Machine-learning estimates for real and hypothetical materials (not calculations)

Formula, Symmetry, Theory, Δn at 589 nm
Mn5NiBr12, "C2/m, #12", ML-r2SCAN+U+rVV10 shifted to the HSE06 gap, 0.058
MnCuTlS2, "I-4m2, #119", ML-r2SCAN shifted to the HSE06 gap, 0.161